# Predictions of a model fitted to DFT (not simulated directly)

[ML-DFT-r2SCAN] Ti5Rh3 (No. 123): bulk modulus = 177 GPa
[ML-DFT-r2SCAN] NiPt4 (R-3m): formation energy = -0.05 eV/atom
[an ML model of the study of a defect (r2SCAN+rVV10, against HSE06's band edges)] Pb2Ti3O8 (No. 12), Cu_Ti defect (remark: further charges may be stable): defect's formation energy in mid-gap, under the growth that favours it = 0.15 eV
[ML-DFT-r2SCAN] Gd10Ni3Pt3 (No. 71): formation energy = -0.61 eV/atom